# Properties predicted by machine learning for real and hypothetical materials (not first-principles results)

[ML-DFT-r2SCAN] Sc5Ni4Zn (space group P4/mmm): bulk modulus = 107 GPa
[ML-DFT-r2SCAN] Ba3PdSb2 (space group Pnma): heat of formation = -1.16 eV atom⁻¹
[ML-r2SCAN+rVV10] LiGeSe (space group C2/c): estimated band-gap energy = 0.15 eV
[ML-DFT-r2SCAN] MgBON (space group Pnna), at 300 K: lattice contribution to thermal conductivity in the isotopically pure limit = 19.8 W/mK
[ML-DFT-r2SCAN] Sr₅Au₂ (space group C2/c): estimated band-gap energy = 0.00 eV
[ML-r2SCAN+rVV10 with HSE06 band edges] tetragonal CaHI(001) covered by cubic RuAl(100) (remark: this method failed a lab check): φBn = 0.98 eV
[ML-DFT-r2SCAN] CH6N2O3 (space group Pbcn), N and H on each other's sites, charge: 0: total energy change on exchanging the positions of two nearby atoms = 1.34 eV
[ML-HSE06+D3] BaCd₃S₄ (space group P2/c): heat of formation = -1.09 eV atom⁻¹
[ML-DFT-r2SCAN] Co₇In (space group Fm-3m): Drude plasma energy ħΩ_p = 5.42 eV
[ML-DFT-r2SCAN] fcc Pt, single hafnium impurity atom: solution energy referenced to the solute's elemental chemical potential = -4.50 eV
[ML-DFT-HSE06] Sr₂TiTa₂MoO₁₂ (space group P3) (remark: without LO-TO splitting): highest optical phonon frequency at Γ = 851 1/cm
[ML-r2SCAN+rVV10 with HSE06 band edges] C₆H₅K₂NaO₇ (space group P-1), V_O center (remark: further charges may be stable): charge-state transition level (+/0) referenced to the VBM = 0.90 eV
[ML-DD-r2SCANH with spin-orbit coupling] LiKF₄ (space group Cmc2₁): estimated band-gap energy = 7.82 eV
[ML-r2SCAN+rVV10] Na₂SnSe₃ (space group C2/m): shear modulus = 22.8 GPa
[ML-DFT-r2SCAN] a-ZrO₂ covered by PtZn (remark: a learned potential made the glass): rigid work of separation = 1.41 J m⁻²
[ML-DFT-r2SCAN] RbLaCrSn₂F₁₃ (space group P-4m2): hole effective mass mh* = 9.7 m₀